{"formula": "MnLi3N4 (manganese lithium nitride)", "sg": "R3m, no. 160", "xc": "ML-DFT (r2SCAN)", "max. atomic moment [Bohr magnetons]": 1.27}
{"formula": "Zn4MnTaN6 (zinc manganese tantalum nitride)", "sg": "Cm, no. 8", "xc": "ML-DFT (r2SCAN)", "max. atomic moment [Bohr magnetons]": 1.88}
{"formula": "CoNi3Zn5 intermetallic", "sg": "Cmmm, no. 65", "xc": "ML-DFT (r2SCAN)", "max. atomic moment [Bohr magnetons]": 1.45}
{"formula": "Rh6Ni17O32 (rhodium nickel oxide)", "sg": "P-1, no. 2", "xc": "ML-r2SCAN+U", "max. atomic moment [Bohr magnetons]": 1.63}